{"formula": "AgO₄SnTl", "sg": "I-4", "xc": "ML-r²SCAN", "second-order elastic constant C12 [GPa]": 57}
{"formula": "AlBiSe₃", "sg": "C2/m", "xc": "ML-r2SCAN+rVV10", "second-order elastic constant C12 [GPa]": 16}